Surrogate-model predictions

The Cr_i defect adjacent to F occupying one C site in 4H-SiC was studied in ML-HSE06 (remark: shallow levels aren't counted), where its thermodynamic +2/+1 level above the valence band equals 1.36 eV.

A nearest-neighbor pair of a Li_i interstitial and Hf on the O site in monoclinic HfO2 was studied in ML-predicted HSE06 (remark: shallow levels aren't counted), where its ε(-1/-3) − E_V equals 5.63 eV.

Cu at an Al site beside substitutional Ag on the Al sublattice in θ-Al2O3 (C2/m) was studied in ML-estimated HSE06 (remark: shallow levels aren't counted), where its thermodynamic charge transition level (-1/-2) from the valence band equals 2.03 eV.